Surrogate-model predictions

Calculations on a single Mn interstitial adjacent to the Na_i defect in monoclinic HfO2 with surrogate HSE06 yield a binding energy for Mn_i(-1) + Na_i(-1) → Mn_i–Na_i(-2) of 0.39 eV.

With ML-HSE06, we obtain for a nearest-neighbor pair of O on the C site and As substituting for C in 4H-SiC a binding energy of the pair in charge state +3 of -0.77 eV.